| crystal | method | remark | DC dielectric constant |
|---|---|---|---|
| amorphous Al66Hf34 oxynitride with 50% N | ML-r²SCAN | a learned potential made the glass | 14.4 |
| amorphous Bi72La28 oxynitride with 41% N | ML-r²SCAN | a learned potential made the glass | 26.0 |
| a-Ga₀.₆₁Sb₀.₂Ge₀.₁₉ | ML-r²SCAN | a learned potential made the glass | 23.8 |
| non-crystalline BH (atomic ratio B:H = 36:64, ρ = 1.626 g/cm³) | ML-r²SCAN | a learned potential made the glass | 5.37 |
| non-crystalline tellurium silicon oxynitride (Te₀.₇₂Si₀.₂₈O₁.₇₁₄N₀.₁₉) | ML-r²SCAN | a learned potential made the glass | 15.5 |
| amorphous Ba36Ni34B30 oxide | ML-r²SCAN | a learned potential made the glass | 11.3 |
| amorphous Hf70Si30 oxynitride with 53% N | ML-r²SCAN | a learned potential made the glass | 18.8 |
| non-crystalline Si₀.₇₁Pb₀.₂₂Ti₀.₀₇O₁.₇₈ | ML-r²SCAN | a learned potential made the glass | 7.19 |
| amorphous Sn49Si32Ga10Al9 oxide | ML-r²SCAN | a learned potential made the glass | 9.7 |
| amorphous As79Nb21 oxide | ML-r²SCAN | a learned potential made the glass | 12.2 |
| non-crystalline Te₀.₅₈Si₀.₂₅Ge₀.₁₇ | ML-r²SCAN | a learned potential made the glass | 14.5 |
| amorphous Si52Mg33K15 oxide | ML-r²SCAN | a learned potential made the glass | 6.39 |
| amorphous Ta66Pb18Zn16 oxide | ML-r²SCAN | a learned potential made the glass | 19.7 |
| non-crystalline SnHfOx (Sn:Hf = 91:9) | ML-r²SCAN | a learned potential made the glass | 15.0 |
| non-crystalline Si₀.₆₁Ni₀.₃₉ (ρ = 2.686 g/cm³) | ML-r²SCAN | a learned potential made the glass | 18.3 |
| amorphous Y51Al38Sr11 oxide | ML-r²SCAN | a learned potential made the glass | 14.1 |
| amorphous Al81In19 oxide | ML-r²SCAN | a learned potential made the glass | 9.9 |
| amorphous SiO2–B2O3–BaO (44 mol% SiO2, 19 mol% B2O3, 36.9 mol% BaO) | ML-r²SCAN | a learned potential made the glass | 8.0 |
| non-crystalline Zr₀.₆₃Y₀.₂₁Hf₀.₁₆O₁.₉ | ML-r²SCAN | a learned potential made the glass | 22.4 |
| amorphous Si52Ga18Te30 | ML-r²SCAN | a learned potential made the glass | 16.0 |
| amorphous La49Si46Sn5 oxide | ML-r²SCAN | a learned potential made the glass | 14.3 |
| non-crystalline Se₀.₅₉Sb₀.₁₈In₀.₁₅Ge₀.₀₈ | ML-r²SCAN | a learned potential made the glass | 22.3 |
| non-crystalline Hf₀.₃₄Zr₀.₃₄Ti₀.₃₂Ox | ML-r²SCAN | a learned potential made the glass | 23.4 |
| non-crystalline Si₀.₅Nb₀.₂₈Se₀.₂₂ | ML-r²SCAN | a learned potential made the glass | 15.9 |
| non-crystalline Al₀.₆₂Si₀.₂₅Bi₀.₁₃O₁.₆₃ | ML-r²SCAN | a learned potential made the glass | 8.8 |
| non-crystalline SiH (atomic ratio Si:H = 78:22, ρ = 2.066 g/cm³) | ML-r²SCAN | a learned potential made the glass | 13.0 |
| non-crystalline Se₀.₆₆Ge₀.₁₆Sb₀.₁Te₀.₀₈ | ML-r²SCAN | a learned potential made the glass | 12.5 |
| non-crystalline lanthanum boron silicon oxynitride (La₀.₃₅B₀.₃₅Si₀.₃O₁.₀₆₁N₀.₃₉₃) | ML-r²SCAN | a learned potential made the glass | 13.0 |
| non-crystalline B₀.₆H₀.₁₆Ga₀.₁₃N₀.₁₁ (ρ = 2.484 g/cm³) | ML-r²SCAN | a learned potential made the glass | 14.1 |
| non-crystalline Al₀.₇₅Ta₀.₂Hf₀.₀₅O₁.₇₂ | ML-r²SCAN | a learned potential made the glass | 11.1 |
| amorphous Te77Ti14Ge6La3 oxide | ML-r²SCAN | a learned potential made the glass | 22.3 |
| non-crystalline In₀.₆₇Sn₀.₁₇Al₀.₁₆O₁.₅₉ | ML-r²SCAN | a learned potential made the glass | 14.9 |